We used a machine-learned model to estimate what the named method would give for every value below; these are not calculations or measurements. Some random noise has been added.

The ML-HSE06 functional places the association energy (energy released on pairing) for neutral pair from neutral constituents for N on Ge's site next to Sb on Ge's site in diamond-cubic Ge (Fd-3m) at 1.28 eV.
Checked the ML-HSE06 vacancy-dopant cluster binding energy (amount by which the neutral cluster lies below all its isolated neutral parts) for the NTe3V complex in diamond cubic Si (Fd-3m) and got about 11.0 eV.
Question: For a tungsten interstitial adjacent to a substitutional tellurium dopant ($\mathrm{W_{i}}$–$\mathrm{Te_{Ge}}$) in diamond-cubic germanium (Fd-3m), what is the binding energy (positive if they attract) (between neutral defects) in ML-HSE06? Answer: about 0.9 eV.
Next is Au on Si's site next to Pt on Ge's site in zinc-blende SiGe (F-43m, an ordered alloy), where ML-HSE06 puts the binding energy for neutral defects (energy cost of separating the pair) at 0.29 eV.
For a system consisting of the C_{i}-Ti_{i} complex in diamond cubic Si (Fd-3m, No. 227), the ML-HSE06 pair binding energy for neutral pair from neutral constituents (positive = bound) is 1.6 eV.
Within ML-HSE06, the binding energy (positive if they attract) (between neutral defects) for the complex formed by a C substitutional and a Cd substitutional in Si-I comes to 0.5 eV.
For a nearest-neighbor Ba_Si–Y_Si pair in diamond cubic elemental silicon, the binding energy of the complex (isolated defects minus complex) for neutral defects expected from ML-HSE06 is 2.4 eV.
We consider a Zr-on-Si substitution paired with a Ta-on-Ge substitution in zinc-blende Si₀.₅Ge₀.₅ (atomically ordered alloy), for which the ML-HSE06 binding energy of the complex for neutral pair from neutral constituents (energy cost of separating the pair) is 2.0 eV.
Entry for Au_i–Fe_i in zinc-blende SiGe (No. 216, an ordered alloy): ML-HSE06 binding energy Eb (positive if bound) for neutral defects = 0.9 eV.
If ML-HSE06 is used for a Ta–Hf defect pair (Ta_Si–Hf_i) in Si, the resulting E_bind for neutral defects (positive if bound) is 1.8 eV.
Property: interstitial trapping energy (energy before capture minus energy after, neutral charge states throughout); system: the Cl_i defect bound to a vacancy whose nearest neighbours include two Bi in diamond-cubic Ge; ML-HSE06 value: 2.4 eV.
Next is the Ge-Hf pair (Ge_Si–Hf_i) in Si, where ML-HSE06 puts the E_bind for neutral pair from neutral constituents (positive = bound) at about 0.0 eV.
If ML-HSE06 is used for the Ti–F complex (Ti$_\text{Ge}$–F$_\text{i}$) in Ge (germanium), the resulting binding energy (positive if they attract) (between neutral defects) is 2.2 eV.
For the dopant-decorated vacancy B2CV in Ge, the total association energy (energy released when the vacancy and all dopants come together, all species neutral) expected from ML-HSE06 is 0.2 eV.
We report the ML-HSE06 association energy for neutral pair from neutral constituents (positive means attraction) for substitutional chromium next to substitutional sodium in diamond cubic elemental silicon as 1.4 eV.
Within the ML-HSE06 approximation, the binding energy (positive if they attract) (between neutral defects) for Al on Si's site next to Bi on Si's site in diamond cubic Si (Fd-3m) takes the value 1.7 eV.
The value we adopt for the ML-HSE06 overall binding energy of a vacancy with three S and one C on neighbouring lattice sites in Si (silicon) (remark: all defects neutral) is 9.10 eV.
